A fitted model's guesses for known or invented materials:

With ML-r2SCAN+rVV10, we obtain for a dilute Ca impurity in thorium (Th) in R3̄m a solution enthalpy referenced to the pure solute element of 0.60 eV. Calculations on a (114) slab of dysprosium arsenide Dy₂As in I4/mmm with ML-r2SCAN+rVV10 yield a work function of 3.20 eV. Calculations on arsenic dioxide (AsO₂) in P2₁/m with ML-HSE06 yield a predicted bandgap of 4.96 eV. With ML-r2SCAN on a learned potential's paths, we obtain for interstitial Cr (Crᵢ) diffusion in indium aluminum chromium sulfide InAl₂CrS₆ in Cm (ion charge: 1, path: the easiest) a migration energy barrier of 1.38 eV. Calculations on the barium europium protactinium oxide Ba₂EuPaO₆ in P2₁/c with ML-r2SCAN yield a hole effective mass mh* of 3.5 m_0. Calculations on a PtCoO₂/diamond(111) Schottky junction with ML-r2SCAN yield an interfacial energy γ of 2.10 J/m^2. Calculations on a zirconium dodecaboride/In₂AsP(001) Schottky junction with ML-r2SCAN with HSE06 band edges (remark: this method failed a lab check) yield an electron barrier height of -0.17 eV. Calculations on a (101̄7) slab of thulium bismuth telluride TmBiTe₃ in R3̄m with ML-r2SCAN+U+rVV10 (remark: 4f levels left out) yield a VBM depth below vacuum of 5.32 eV. With ML-r2SCAN, we obtain for Li₂UTe₂O₁₀ (100) in C2/m (from the bulk band edges) a VBM depth below vacuum of 7.24 eV. With ML-r2SCAN, we obtain for amorphous Y₀.₅₂Si₀.₂₉Mg₀.₁₉O₁.₅₅ (remark: a learned potential made the glass) a predicted band gap Eg including band-tail states of 4.37 eV. With ML-r2SCAN, we obtain for Ba2In2O5 in Ima2 a hole effective mass mh* of 0.72 m_0. With ML-r2SCAN, we obtain for the Sc-Ga-Co-Pd compound Sc₄Ga₂₁Co₆Pd₄ in P4̄m2 a bulk modulus K of 122 GPa.